formula  space group  case  method  formation enthalpy [eV]
CuNi2S3  Fdd2  neutral S vacancy, S-rich  ML-r²SCAN+rVV10  2.1
Sr₂PaP₃  C2/c  neutral Pa monovacancy (V_Pa), Pa-rich  ML-r²SCAN+rVV10  6.5
TbCuAl₂  Cmcm  neutral Cu monovacancy (V_Cu), Cu-rich  ML-r2SCAN  1.5
Ta5C4N  P-3m1  neutral N vacancy, N-rich  ML-r2SCAN  1.7